# Estimates from a network trained on simulations (not first-principles results)

| crystal | symmetry | theory | spin splitting of the conduction band [meV] |
|---|---|---|---|
| Cd4Sb2Te6ICl | Pmn21 | ML-r2SCAN + spin-orbit coupling | 5.7 |
| K6BP4Br21 | C2/c | ML-r2SCAN + spin-orbit coupling | 0.0 |